Machine-learning estimates, not calculations

| compound | space group | case | method | remark | result |
|---|---|---|---|---|---|
| 4H-SiC | P63mc | interstitial Cl next to interstitial Fe | ML-hybrid DFT (HSE06) | shallow levels aren't counted | (2+/+) CTL above the VBM 1.39 eV |
| rutile SnO₂ | - | Br–Be defect pair (Br_O–Beᵢ) | surrogate hybrid DFT (HSE06) | - | association energy (positive = bound) for Br_O⁺ + Beᵢ²⁺ + 2 e⁻ ⇌ (Br_O–Beᵢ)⁺ -0.41 eV |
| monoclinic ZrO₂ | - | Ge–K defect pair (Ge_Zr–Kᵢ) | estimated hybrid DFT (HSE06) | - | association energy (positive = bound) for Ge_Zr⁰ + Kᵢ⁺ ⇌ (Ge_Zr–Kᵢ)⁺ 0.56 eV |
| sinoite (Si₂N₂O) | - | Se–Cl defect pair (Se_O–Clᵢ) | surrogate hybrid DFT (HSE06) | - | association energy (positive = bound) for neutral pair from neutral constituents 0.81 eV |
| bixbyite In₂O₃ | Ia-3, No. 206 | Mo–Si defect pair (Mo_In–Si_In) | estimated hybrid DFT (HSE06) | - | association energy (positive = bound) for EF at midgap -0.2 eV |
| alpha-quartz SiO₂ | P3₂21, No. 154 | Ca–Na defect pair (Ca_Si–Na_Si) | estimated hybrid DFT (HSE06) | - | association energy (positive = bound) for EF at midgap 0.57 eV |
| zinc-blende GaSb | - | Bᵢ migration, singly negative | estimated hybrid DFT (HSE06) | - | migration barrier 0.81 eV |
| rhombohedral LaAlO₃ | - | Inᵢ migration, triply positive | ML-predicted DFT (r2SCAN) | - | migration barrier 1.29 eV |
| beta-Si₃N₄ | - | Cr–O defect pair (Crᵢ–Oᵢ) | ML-hybrid DFT (HSE06) | - | association energy (positive = bound) for Crᵢ⁰ + Oᵢ²⁻ ⇌ (Crᵢ–Oᵢ)²⁻ 0.83 eV |
| ZrSiO₄ | I4₁/amd, No. 141 | Sr–N defect pair (Sr_Si–Nᵢ) | surrogate hybrid DFT (HSE06) | - | association energy (positive = bound) for Sr_Si²⁻ + Nᵢ⁰ ⇌ (Sr_Si–Nᵢ)²⁻ 0.6 eV |
| Si-I | - | S–Li defect pair (S_Si–Liᵢ) | estimated hybrid DFT (HSE06) | - | association energy (positive = bound) for EF at the CBM 0.78 eV |
| alpha-quartz GeO₂ | P3₁21, No. 152 | vacancy–Li defect pair (Va_Ge–Liᵢ) | surrogate hybrid DFT (HSE06) | shallow levels aren't counted | (+/0) CTL below the CBM 3.39 eV |